These calculated values have been blurred a little, so none is exact.

Question: For C for Si in the film (site 11, with 7 Ti and 2 Si as neighbours) at a contact of amorphous Ti0.50Si0.50 on Si, sample 7, what is the Φ_Bn shift in approximate HSE06 with spin–orbit coupling? Answer: 0.02 eV.
Checked the approximate HSE06 hybrid DFT complex binding energy (neutral pair from neutral constituents, > 0 is attractive) for a Vac_Ti-Nb_Ti pair in anatase titanium dioxide (remark: the host may rearrange around Nb_Ti–v_Ti(0); the host may rearrange around v_Ti(0)) and got 2.00 eV.
Within approximate PBE0, the charge-state transition level (0/2+) referenced to the VBM for a S_O-In_Ga pair in monoclinic gallium oxide comes to 2.53 eV.
The approximate HSE06 hybrid DFT complex binding energy (E_F = E_v + E_g/2, > 0 is attractive) for a Li_Zn-In_Zn pair in zincite (zinc oxide) (remark: Li_Zn probably holds its hole too weakly here) is 0.79 eV.
Estimated complex binding energy (neutral pair from neutral constituents, > 0 is attractive) for a Si_Al-Si_Al pair in zinc-blende aluminum arsenide (approximate HSE06 hybrid DFT): 0.6 eV.
Using approximate HSE06 hybrid DFT, we find that the dopant energy at the interface relative to that in bulk AlN for O in place of N at the interface of AlN on GaN(0001) (2.85×10¹⁴ per cm²) is about -0.4 eV.
At the approximate HSE06 hybrid DFT level, the complex binding energy (neutral pair from neutral constituents, > 0 is attractive) for a Vac_La-Sr_La pair in rhombohedral lanthanum aluminate (remark: Sr_La–v_La(0) has rearranged away from the named sites; the host may rearrange around Sr_La–v_La(0)) is about 0.86 eV.
In the approximate HSE06 hybrid DFT description of Zn substituting for Al, Ga or In at the In0.5Al0.5As/In0.5Ga0.5As(001) interface (1.44×10¹⁴ atoms/cm²), the dopant energy at the interface relative to that in bulk In0.5Al0.5As is -0.1 eV.
We consider Sb in Au at 600 K, for which the approximate r2SCAN meta-GGA segregation energy at the most favorable site is -0.5 eV.
For a system consisting of a PtSeS/MoSeTe van der Waals heterostructure (remark: this method failed a lab check: barrier for holes), the approximate r2SCAN+rVV10 with HSE06 band edges valence band offset E_v(MoSeTe) − E_v(PtSeS) is about 1.3 eV.
This section concerns W on Hf's site next to interstitial O in HfZrO4 (Pc, an ordered alloy), whose complex binding energy ((W_Hf-O_i)•• formed from W_Hf•• + O_i×, > 0 is attractive) in approximate r2SCAN meta-GGA is 0.1 eV.
